amorphous Ge60Se40 oxide by ML-r2SCAN with HSE06's shift (remark: a learned potential made the glass; this method failed a lab check) => predicted Tauc-plot optical bandgap 4.53 eV
non-crystalline SiAlYON (30 at.% Si, 8.5 at.% Al, 2 at.% Y, 26.8 at.% O and 32.7 at.% N) by ML-r2SCAN with HSE06's shift (remark: a learned potential made the glass; this method failed a lab check) => predicted Tauc-plot optical bandgap 4.89 eV
amorphous Mo42Hf37Al21 oxide by ML-r2SCAN with HSE06's shift (remark: a learned potential made the glass; this method failed a lab check) => predicted Tauc-plot optical bandgap 4.04 eV
non-crystalline Ge-S-Sb (31 at.% S and 14 at.% Sb, balance Ge) by ML-r2SCAN with HSE06's shift (remark: a learned potential made the glass; this method failed a lab check) => predicted Tauc-plot optical bandgap 0.45 eV
non-crystalline Al-La-O (cation ratio Al:La = 62:38) by ML-r2SCAN with HSE06's shift (remark: a learned potential made the glass; this method failed a lab check) => predicted Tauc-plot optical bandgap 5.87 eV
amorphous Ta57S43 by ML-r2SCAN with HSE06's shift (remark: a learned potential made the glass; this method failed a lab check) => predicted Tauc-plot optical bandgap 2.77 eV
non-crystalline SiAlBON (22.3 at.% Si, 16 at.% Al, 3.8 at.% B, 25.5 at.% O and 32.5 at.% N) by ML-r2SCAN with HSE06's shift (remark: a learned potential made the glass; this method failed a lab check) => predicted Tauc-plot optical bandgap 4.96 eV
amorphous Sc96Al4 oxynitride with 9% N by ML-r2SCAN with HSE06's shift (remark: a learned potential made the glass; this method failed a lab check) => predicted Tauc-plot optical bandgap 4.26 eV
non-crystalline Se-Si-Te (30 at.% Si and 28 at.% Te, balance Se) by ML-r2SCAN with HSE06's shift (remark: a learned potential made the glass; this method failed a lab check) => predicted Tauc-plot optical bandgap 1.67 eV
non-crystalline hafnium barium germanium oxide (Hf0.47Ba0.26Ge0.27O1.74) by ML-r2SCAN with HSE06's shift (remark: a learned potential made the glass; this method failed a lab check) => predicted Tauc-plot optical bandgap 5.33 eV
non-crystalline SiHfON (36.2 at.% Si, 2.3 at.% Hf, 30.8 at.% O and 30.8 at.% N) by ML-r2SCAN with HSE06's shift (remark: a learned potential made the glass; this method failed a lab check) => predicted Tauc-plot optical bandgap 4.40 eV
non-crystalline S-Ge-As (34 at.% Ge and 31 at.% As, balance S) by ML-r2SCAN with HSE06's shift (remark: a learned potential made the glass; this method failed a lab check) => predicted Tauc-plot optical bandgap 1.01 eV
non-crystalline Se-Ge-Sn (22 at.% Ge and 13 at.% Sn, balance Se) by ML-r2SCAN with HSE06's shift (remark: a learned potential made the glass; this method failed a lab check) => predicted Tauc-plot optical bandgap 1.30 eV
non-crystalline SiWHfON (23.4 at.% Si, 9.6 at.% W, 2.5 at.% Hf, 32.2 at.% O and 32.2 at.% N) by ML-r2SCAN with HSE06's shift (remark: a learned potential made the glass; this method failed a lab check) => predicted Tauc-plot optical bandgap 3.46 eV
non-crystalline AlBBiON (22 at.% Al, 10 at.% B, 9.5 at.% Bi, 50.9 at.% O and 7.6 at.% N) by ML-r2SCAN with HSE06's shift (remark: a learned potential made the glass; this method failed a lab check) => predicted Tauc-plot optical bandgap 3.88 eV
amorphous Ta18Se49Te33 by ML-r2SCAN with HSE06's shift (remark: a learned potential made the glass; this method failed a lab check) => predicted Tauc-plot optical bandgap 1.10 eV
amorphous Ge77P15Al8 oxide by ML-r2SCAN with HSE06's shift (remark: a learned potential made the glass; this method failed a lab check) => predicted Tauc-plot optical bandgap 5.00 eV
non-crystalline Ta-As-Sb (34 at.% As and 10 at.% Sb, balance Ta) by ML-r2SCAN with HSE06's shift (remark: a learned potential made the glass; this method failed a lab check) => predicted Tauc-plot optical bandgap 2.38 eV
non-crystalline HfAlON (29.3 at.% Hf, 10.8 at.% Al, 29.9 at.% O and 29.9 at.% N) by ML-r2SCAN with HSE06's shift (remark: a learned potential made the glass; this method failed a lab check) => predicted Tauc-plot optical bandgap 3.41 eV
non-crystalline silicon lithium titanium oxide (Si0.54Li0.34Ti0.12O1.49) by ML-r2SCAN with HSE06's shift (remark: a learned potential made the glass; this method failed a lab check) => predicted Tauc-plot optical bandgap 4.66 eV
amorphous Hf68Si32 oxide by ML-r2SCAN with HSE06's shift (remark: a learned potential made the glass; this method failed a lab check) => predicted Tauc-plot optical bandgap 5.76 eV
non-crystalline gallium niobium lanthanum oxide (Ga0.62Nb0.25La0.13O1.75) by ML-r2SCAN with HSE06's shift (remark: a learned potential made the glass; this method failed a lab check) => predicted Tauc-plot optical bandgap 4.46 eV
non-crystalline Ge-S-Si (38 at.% S and 13 at.% Si, balance Ge) by ML-r2SCAN with HSE06's shift (remark: a learned potential made the glass; this method failed a lab check) => predicted Tauc-plot optical bandgap 0.82 eV
amorphous As54Se29S17 by ML-r2SCAN with HSE06's shift (remark: a learned potential made the glass; this method failed a lab check) => predicted Tauc-plot optical bandgap 1.47 eV
non-crystalline Se-Ge-Mg (11 at.% Ge and 6 at.% Mg, balance Se) by ML-r2SCAN with HSE06's shift (remark: a learned potential made the glass; this method failed a lab check) => predicted Tauc-plot optical bandgap 1.63 eV
amorphous Co52La48 oxide by ML-r2SCAN with HSE06's shift (remark: a learned potential made the glass; this method failed a lab check) => predicted Tauc-plot optical bandgap 4.02 eV
non-crystalline Ge-As-Se (31 at.% As and 31 at.% Se, balance Ge) by ML-r2SCAN with HSE06's shift (remark: a learned potential made the glass; this method failed a lab check) => predicted Tauc-plot optical bandgap 0.73 eV
non-crystalline Si-Se-Ge (28 at.% Se and 16 at.% Ge, balance Si) by ML-r2SCAN with HSE06's shift (remark: a learned potential made the glass; this method failed a lab check) => predicted Tauc-plot optical bandgap 1.25 eV
non-crystalline Zr-Hf-Ge-O (cation ratio Zr:Hf:Ge = 49:41:10) by ML-r2SCAN with HSE06's shift (remark: a learned potential made the glass; this method failed a lab check) => predicted Tauc-plot optical bandgap 5.19 eV
amorphous Ta57Si43 oxide by ML-r2SCAN with HSE06's shift (remark: a learned potential made the glass; this method failed a lab check) => predicted Tauc-plot optical bandgap 5.01 eV
non-crystalline Te-Ge-Se (33 at.% Ge and 12 at.% Se, balance Te) by ML-r2SCAN with HSE06's shift (remark: a learned potential made the glass; this method failed a lab check) => predicted Tauc-plot optical bandgap 0.59 eV
non-crystalline Y-B-Ti-O (cation ratio Y:B:Ti = 78:14:8) by ML-r2SCAN with HSE06's shift (remark: a learned potential made the glass; this method failed a lab check) => predicted Tauc-plot optical bandgap 4.66 eV